Approximate values: calculated results with some random noise added.

Method: approximate HSE06 + SOC; property: conduction-band edge of Al0.9375Ga0.0625N above that of GaN; structure: the interface of GaN with AlxGa1−xN (x = 0.9375), strained to GaN (0001); value: 1.0 eV.
According to approximate HSE06 + SOC, the conduction-band edge of In0.1875Ga0.8125N above that of Al0.25Ga0.75N for the interface of AlxGa1−xN (x = 0.25) with InxGa1−xN (x = 0.1875), strained to GaN (0001) equals about -0.7 eV.
Turning to the interface of Si1−xGex (x = 0.125) with Si1−xSnx (x = 0.125), strained to Ge (001), the approximate HSE06 + SOC conduction-band edge of Si0.875Sn0.125 above that of Si0.875Ge0.125 amounts to 0.3 eV.
In approximate dielectric-dependent hybrid + SOC, the conduction-band edge of Ba0.5Pb0.5Zr0.25Ti0.75O3 above that of SrSnO3 associated with SrSnO3/Ba0.5Pb0.5Zr0.25Ti0.75O3 on Ba0.5Pb0.5Zr0.25Ti0.75O3(001) (remark: this method failed a lab check: barrier for electrons) is about -0.29 eV.
